Predictions of a model fitted to DFT for materials that may not exist (not calculations).

- Be8Cd15CaO24 [P1]: ML-r2SCAN+rVV10 formation energy -1.88 eV atom⁻¹
- amorphous Hf0.5Na0.2Ge0.17Si0.13OxNy (N/(N+O) = 0.08): ML-r2SCAN+rVV10 (remark: a learned potential made the glass) density 6.55 g/cm^3